Estimated by a model fitted to DFT

| Formula | Theory | Remark | W_sep [J/m2] |
|---|---|---|---|
| Pm-3m AuZn(110)/Fm-3m hafnium oxide (110) stack | surrogate r²SCAN+rVV10 | this method failed a lab check: work of separation | 1.2 |
| P21 ditellurium pentoxide (001)/Cmce potassium peroxide (111) stack | surrogate r²SCAN+rVV10 | - | 0.56 |
| Pnma SRO(100)/I4/mmm titanium trialuminide (001) stack | surrogate r²SCAN+rVV10 | - | 2.95 |
| P4/mmm MnPt(101) on Fm-3m BaSe(100) | surrogate r²SCAN+rVV10 | this method failed a lab check: work of separation | 1.07 |
| Fm-3m sodium iodide (100)/Pnnm calcium bromide (010) stack | surrogate r²SCAN+rVV10 | - | 0.28 |
| I4/mmm Y2BiO2(101) on Cmcm ScGe(010) | surrogate r²SCAN+rVV10 | - | 1.51 |
| P21/m Bi2In4S9(100)/F-43m gallium phosphide (110) stack | surrogate r²SCAN+rVV10 | - | 0.69 |
| F-43m aluminum phosphide (110)/Cc copper germanium selenide (010) stack | surrogate r²SCAN+rVV10 | - | 1.75 |
| Pm-3m neodymium hexaboride (111)/R-3m Bi2Te2Se(0001) stack | surrogate r²SCAN+rVV10 | this method failed a lab check: work of separation | 0.39 |
| Pm-3m Ni3Si(100) on I-42m Ag2ZnSnS4(001) | surrogate r²SCAN+rVV10 | this method failed a lab check: work of separation | 2.89 |
| Im-3m niobium(110)/Pm-3m HoRh(111) stack | surrogate r²SCAN+rVV10 | - | 3.76 |
| Cmcm chromium monoboride (111)/F-43m indium phosphide (110) stack | surrogate r²SCAN+rVV10 | this method failed a lab check: work of separation | 1.84 |
| Fd-3m LuRh2(110)/Fd-3m bismuth ruthenate (110) stack | surrogate r²SCAN+rVV10 | - | 3.63 |
| F-43m boron phosphide (110)/R-3m boron subarsenide (10-11) stack | surrogate r²SCAN+rVV10 | - | 3.51 |
| Fm-3m PtIn2(111)/P212121 barium metasilicate (001) stack | surrogate r²SCAN+rVV10 | this method failed a lab check: work of separation | 0.58 |
| P-3m1 CaMg2Sb2(0001)/Fm-3m silver bromide (111) stack | surrogate r²SCAN+rVV10 | - | 0.98 |
| P4/mmm platinum manganese (110)/R-3m Ge4As2Te7(0001) stack | surrogate r²SCAN+rVV10 | this method failed a lab check: work of separation | 1.43 |
| P63/mcm Zr5Al3C(10-10) on P21/c NdS2(010) | surrogate r²SCAN+rVV10 | this method failed a lab check: work of separation | 2.09 |
| P-3m1 CaZn2P2(10-11)/P-3m1 CaZn2As2(10-11) stack | surrogate r²SCAN+rVV10 | - | 1.29 |
| I4/mcm dihafnium silicide (211)/P63/mmc ZrNi3(10-11) stack | surrogate r²SCAN+rVV10 | - | 4.55 |
| Pnma LaInO3(110) on P63/mmc MoSe2(0001) | surrogate r²SCAN+rVV10 | - | 0.36 |
| Fm-3m rhodium(100)/Fm-3m nickel disilicide (111) stack | surrogate r²SCAN+rVV10 | - | 4.63 |
| P6/mmm aluminum diboride (0001)/R-3m NaInS2(10-14) stack | surrogate r²SCAN+rVV10 | this method failed a lab check: work of separation | 0.72 |
| I4/mmm diplatinum silicide (101)/R-3m KDyS2(0001) stack | surrogate r²SCAN+rVV10 | this method failed a lab check: work of separation | 0.51 |